Estimated by a model fitted to DFT

When hcp Tl(0001) covered by hexagonal NdGa2(0001) is calculated with ML-r2SCAN+rVV10, the work of separation is 1.7 J/m².

We ran ML-r2SCAN+rVV10 on orthorhombic SrZnO2(001) covered by fcc Pd(111) (remark: this method failed a lab check: work of separation) and found that its work of separation is 1.6 J/m².

When B2 TbMg(100) covered by hexagonal NbN(10-10) is calculated with ML-r2SCAN+rVV10, the work of separation is 3.2 J/m².

We ran ML-r2SCAN+rVV10 on hexagonal NdGa2(0001) covered by cubic TiC(100) and found that its work of separation is 2.3 J/m².

We ran ML-r2SCAN+rVV10 on rhombohedral BaTiO3(11-20) covered by cubic ScF3(110) and found that its work of separation is 2.3 J/m².

We ran ML-r2SCAN+rVV10 on tetragonal BiOCl(001) covered by orthorhombic Ba3P4(010) and found that its work of separation is 0.5 J/m².

When Pt(001) in contact with V2C(110) is calculated with ML-r2SCAN+rVV10 (remark: this method has passed no lab check, and failed one on pairs that react), the work of separation is 5.3 J/m².

When Pt(001) in contact with TiN(001) is calculated with ML-r2SCAN+rVV10 (remark: this method has passed no lab check, and failed one on pairs that react), the work of separation is 3.1 J/m².

We ran ML-r2SCAN+rVV10 on tetragonal Hf5Te4(100) covered by cementite-type Cr3C(011) and found that its work of separation is 2.1 J/m².

We ran ML-r2SCAN+rVV10 on Pm-3m NbIr3(110) on Fd-3m Ge(100) (remark: this method failed a lab check: work of separation) and found that its work of separation is 3.6 J/m².

When orthorhombic Li2PdO2(001) covered by cubic LaS(100) is calculated with ML-r2SCAN+rVV10 (remark: this method failed a lab check: work of separation), the work of separation is 1 J/m².

We ran ML-r2SCAN+rVV10 on Cmcm InI(010) on R-3m CaCN2(01-12) and found that its work of separation is 0.3 J/m².

When hexagonal ZrNi3(0001) covered by fcc Cu(100) is calculated with ML-r2SCAN+rVV10, the work of separation is 3.7 J/m².

We ran ML-r2SCAN+rVV10 on tetragonal SrTiN2(001) covered by trigonal HfSe2(0001) and found that its work of separation is 0.6 J/m².

When hexagonal ZnO(11-20) covered by cubic SrMnO3(100) is calculated with ML-r2SCAN+rVV10, the work of separation is 2.7 J/m².

When C2/m TaAs2(20-1) on R-3m SrCN2(11-20) is calculated with ML-r2SCAN+rVV10 (remark: this method failed a lab check: work of separation), the work of separation is 0.8 J/m².

We ran ML-r2SCAN+rVV10 on orthorhombic CoAsS(010) covered by spinel MgIn2S4(100) and found that its work of separation is 0.7 J/m².

We ran ML-r2SCAN+rVV10 on tetragonal Ba2ZrO4(001) covered by tetragonal FeF2(001) and found that its work of separation is 1.4 J/m².

When Li(110) in contact with ZrN(110) is calculated with ML-r2SCAN+rVV10 (remark: this method has passed no lab check, and failed one on pairs that react), the work of separation is 2.3 J/m².

We ran ML-r2SCAN+rVV10 on orthorhombic Pd3Te2(021) covered by hexagonal AuSn(10-10) and found that its work of separation is 1.7 J/m².

When monoclinic MoO2(100) covered by α2-Ti3Al(0001) is calculated with ML-r2SCAN+rVV10, the work of separation is 3.9 J/m².

We ran ML-r2SCAN+rVV10 on hexagonal YCu5(0001) covered by hexagonal La(0001) and found that its work of separation is 2.6 J/m².

When Cmce LaOS(111) on Pnma PbBr2(001) is calculated with ML-r2SCAN+rVV10, the work of separation is 0.5 J/m².

We ran ML-r2SCAN+rVV10 on zinc-blende ZnTe(110) covered by rhombohedral Ba3W2O9(01-12) and found that its work of separation is 0.5 J/m².

We ran ML-r2SCAN+rVV10 on cubic Sc3InN(100) covered by fcc Cu(100) and found that its work of separation is 2.7 J/m².

We ran ML-r2SCAN+rVV10 on monoclinic Pt3Si(110) covered by AlB2-type YbSi2(10-11) and found that its work of separation is 3.1 J/m².

We ran ML-r2SCAN+rVV10 on Ba(110) in contact with NiSi2(111) (remark: this method has passed no lab check, and failed one on pairs that react) and found that its work of separation is 2 J/m².

We ran ML-r2SCAN+rVV10 on cubic GaSb(100) covered by cubic BaSnO3(100) and found that its work of separation is 1.7 J/m².

When Al(001) on N-ended Ta2N(−12−11) (ε-Fe2N structure) is calculated with ML-r2SCAN+rVV10 (remark: this method has passed no lab check, and failed one on pairs that react), the work of separation is 2.7 J/m².

When orthorhombic PtGe2(010) covered by L12 CuAu3(100) is calculated with ML-r2SCAN+rVV10, the work of separation is 2.4 J/m².

When tetragonal NiF2(110) covered by MAX-phase Ti2AlN(10-10) is calculated with ML-r2SCAN+rVV10 (remark: this method failed a lab check: work of separation), the work of separation is 1.2 J/m².

When hexagonal CdS(0001)A covered by α-Ta(110) is calculated with ML-r2SCAN+rVV10 (remark: this method failed a lab check: work of separation), the work of separation is 3 J/m².